Estimates, from a fitted model

# ML-estimated CTE [ppm/°C]; ML-estimated compression modulus [GPa]; ML-estimated volume per atom [Å³]; ML-estimated elastic modulus [GPa]; ML-estimated formation energy [eV/atom]
Tl2Hg3Sb4, 17.0 36.1 29 39 0.00
NiTl3CsCl6, 30.0 18.0 30 20 -1.27
LuNb3O9, 7.2 146 12.0 180 -3.11
Yb2Si3O9, 5.6 112 12.7 160 -3.42
TiEu2BaGeSe7, 13.7 37.6 27 51 -1.59
Cd(CAl)2, 9.0 139 12.4 210 -0.04
KDyCr2O8 (C2/c, #15), 14.6 55 14.9 58 -2.34
Ho2Te3MoO12, 12.6 72 14.0 90 -2.15
cobalt digermanide (CoGe2), 14.5 143 14.4 180 -0.14
SnAlDy (P63/mmc, #194), 14.0 70 23 110 -0.63
AgZr2P3O12, 0.2 102 14.3 120 -2.82
nickel orthotitanate (Ni2TiO4), 9.7 184 10.3 200 -2.13
Cu2BO3I, 13.5 53 14.9 61 -1.31
Cu4N, 14.3 121 12.8 120 0.20
CuSe2PbO7, 13.8 47.2 14.2 60 -0.95
TaNdBa2O6, 7.2 139 15.8 150 -3.42
Rh2.04Mn0.47Sb1.53, 10.9 150 17.1 150 -0.50
Fe0.5Rh1.5, 9.6 231 13.4 310 -0.09
Sn2CuSb3 (F-43m, #216), 11.8 54 29 57 -0.02
Ru2MgO4, 5.8 173 10.9 140 -1.60